We used a machine-learned model to estimate what the named method would give for every value below; these are not calculations or measurements. Some random noise has been added.

Surrogate r2SCAN predicts the minimum segregation energy (interface minus semiconductor interior, at the most favourable site) for Mg on the Ge sublattice at the interface that Ge(111) forms with Sr (remark: an idealized interface) to be -0.5 eV.
For the vanadium interstitial in the interfacial region of Sr (fcc)/Si(001) (remark: an idealized interface), we find the surrogate r2SCAN energy of segregation (dopant at the optimal interface site minus dopant in the semiconductor) to be -1.5 eV.
Surrogate r2SCAN puts the segregation energy (best interface site versus semiconductor bulk, negative values favour pile-up) for one F atom in an interstitial position at the boundary between Ge(110) and a film of TiN (remark: an idealized interface) at -1.7 eV.
Applied to As on a host lattice site located at the SiGe(110)/Gd3Si5 boundary (remark: an idealized interface), surrogate r2SCAN gives the segregation energy per atom (most stable interface position minus a position inside the semiconductor) as -1.8 eV.
Surrogate r2SCAN segregation energy (best interface site versus semiconductor bulk, negative values favour pile-up) for a substitutional In atom where WSi2 meets SiGe(110) (remark: an idealized interface): -0.8 eV.
When interstitial Zr placed at the amorphous Y2O3-on-Si(001) interface (remark: an idealized interface; a learned potential made the glass) is treated with surrogate r2SCAN, the best-site segregation energy (interface minus semiconductor interior) is -2.13 eV.
The interface segregation energy (referenced to the dopant inside the semiconductor, negative if the best interface site attracts it) obtained with surrogate r2SCAN for the F_i defect at the buried interface of Li-covered Si(111) (remark: an idealized interface) is -4.1 eV.
